Estimates for ideal, clean interfaces

Calculations on the interface between Ca(001) and MgWO4(010) with surrogate r²SCAN+rVV10 (remark: this method failed a lab check: a work of adhesion's change between two substrates) yield an ideal work of separation of 1.41 J/m^2.
Calculations on Fe4N(100) deposited on CdCl2(0001) with surrogate r²SCAN+rVV10 (remark: this method failed a lab check: work of separation) yield an ideal work of separation of 0.68 J/m^2.
With surrogate r²SCAN+rVV10, we obtain for CaMg2As2(10-11) deposited on In4Se3(010) an ideal work of separation of 0.37 J/m^2.
Calculations on MgI2(01-11) deposited on ZnSb(001) with surrogate r²SCAN+rVV10 yield an ideal work of separation of 0.21 J/m^2.
With surrogate r²SCAN+rVV10, we obtain for CrB(021) deposited on Co2Si(001) an ideal work of separation of 5.65 J/m^2.
With surrogate r²SCAN+rVV10, we obtain for TaIrTe4(001) deposited on Ba2Bi2O5(100) (remark: this method failed a lab check: work of separation) an ideal work of separation of 0.31 J/m^2.
With surrogate r²SCAN+rVV10, we obtain for AlN(0001)B deposited on tetragonal ZrO2(101) an ideal work of separation of 1.93 J/m^2.
Calculations on P42/mnm TiO2(110) on R-3m NaRhO2(10-14) with surrogate r²SCAN+rVV10 yield an ideal work of separation of 0.87 J/m^2.
Calculations on CaS(100) deposited on RbBr(100) with surrogate r²SCAN+rVV10 yield an ideal work of separation of 0.26 J/m^2.
With surrogate r²SCAN+rVV10, we obtain for Ru2B3(10-10) deposited on CuGaSe2(101) (remark: this method failed a lab check: work of separation) an ideal work of separation of 1.98 J/m^2.
Calculations on ScNi2(111) deposited on MgPSe3(0001) with surrogate r²SCAN+rVV10 (remark: this method failed a lab check: work of separation) yield an ideal work of separation of 2.54 J/m^2.
Calculations on Nd2O2Se(01-11) deposited on BaMg2Bi2(10-11) with surrogate r²SCAN+rVV10 yield an ideal work of separation of 0.64 J/m^2.
With surrogate r²SCAN+rVV10, we obtain for P4/mmm TiAlN2(001) [rock salt (100)] on Immm V3B4(112) an ideal work of separation of 2.78 J/m^2.
Calculations on Pnma PdGe(111) on P-6m2 NbN(10-10) with surrogate r²SCAN+rVV10 yield an ideal work of separation of 1.43 J/m^2.
Calculations on CoPt(001) deposited on K2Se3(010) with surrogate r²SCAN+rVV10 (remark: this method failed a lab check: work of separation) yield an ideal work of separation of 2.62 J/m^2.
With surrogate r²SCAN+rVV10, we obtain for Cs2ZrCl6(100) deposited on rhombohedral Ga2O3(01-12) an ideal work of separation of 0.31 J/m^2.